At the ML-r2SCAN meta-GGA level, glassy Y2O3/SrO-doped SiO2 (5.8 mol% Y2O3 and 5.3 mol% SrO) (remark: a learned potential made the glass) shows an E_form of -3.03 eV per atom.
At the ML-r2SCAN meta-GGA level, amorphous As56Al44 oxynitride with 35% N (remark: a learned potential made the glass) shows an E_form of -1.83 eV per atom.
According to ML-r2SCAN meta-GGA, glassy Si0.47Mg0.44Ti0.09O0.85N0.48 (remark: a learned potential made the glass) has an E_form of -2.25 eV per atom.
According to ML-r2SCAN+D3, glassy Se56As31Si13 (remark: a learned potential made the glass) has an E_form of -0.16 eV per atom.
At the ML-r2SCAN meta-GGA level, glassy Si0.41Al0.35Y0.2Ti0.04O1.05N0.45 (remark: a learned potential made the glass) shows an E_form of -2.58 eV per atom.
According to ML-r2SCAN+D3, glassy Te44Se26Ge21Ga9 (remark: a learned potential made the glass) has an E_form of -0.11 eV per atom.
According to ML-r2SCAN meta-GGA, glassy Si0.7Mg0.21La0.09O0.91N0.56 (remark: a learned potential made the glass) has an E_form of -2.24 eV per atom.
According to ML-r2SCAN meta-GGA, glassy TiO2-Ga2O3 (29.9 mol% Ga2O3, balance TiO2) (remark: a learned potential made the glass) has an E_form of -2.62 eV per atom.